Machine-learning estimates, not calculations

Compound	Symmetry	System	Method	Remark	Result
monoclinic ZrO2	P2_1/c	pair made of substitutional N on the O site and substitutional Be on the Zr site (N(O)–Be(Zr))	ML-estimated HSE06	shallow levels aren't counted	E(+5/+3) - E_VBM 0.99 eV
2H-AlN	-	pair made of substitutional Zr on the Al site and substitutional W on the Al site (Zr(Al)–W(Al))	surrogate HSE06	-	pair binding energy (W(Al)′ + Zr(Al)′ ⇌ (W(Al)–Zr(Al))′′, positive if bound) 1.31 eV
baddeleyite-type HfO2	-	pair made of Cu at an interstitial site and substitutional As on the O site (Cu(i)–As(O))	ML-estimated HSE06	-	pair binding energy (neutral pair from neutral constituents, positive if bound) 3.66 eV
diamond cubic Si	Fd-3m	N on Si's site next to Pd on Si's site	ML-HSE06	shallow levels aren't counted	acceptor ionization energy (0/−1) 0.62 eV
diamond-cubic Ge	Fd-3m	pair made of Zn on a lattice site and Si on a lattice site (Zn(Ge)–Si(Ge))	ML-estimated HSE06	-	pair binding energy (EF at midgap, positive if bound) -0.05 eV
alpha-quartz SiO2	P3221	Te on O's site next to interstitial H	ML-estimated HSE06	-	pair binding energy (neutral pair from neutral constituents, positive if bound) 0.83 eV
alpha-Al2O3	-	pair made of substitutional Si on the Al site and substitutional P on the Al site (Si(Al)–P(Al))	ML-estimated HSE06	-	pair binding energy (P(Al)′′′′ + Si(Al)′ ⇌ (P(Al)–Si(Al))′′′′′, positive if bound) 1.18 eV
beta-Ga2O3	C2/m	pair made of substitutional Ca on the Ga site and substitutional Ba on the Ga site (Ca(Ga)–Ba(Ga))	ML-predicted HSE06	-	pair binding energy (Ba(Ga)^{•} + Ca(Ga)′ ⇌ (Ba(Ga)–Ca(Ga))^{×}, positive if bound) 0.88 eV